Predictions of a model fitted to DFT for materials that may not exist.

ML-r2SCAN+rVV10 run on cobalt(0001)/tantalum disilicide (101̄1) interface (remark: this method failed a lab check) finished: work of separation = 3.93 J/m²
ML-r2SCAN+rVV10 run on LuBi₃O₆ in I4̄2m finished: estimated VBM–CBM gap = 2.31 eV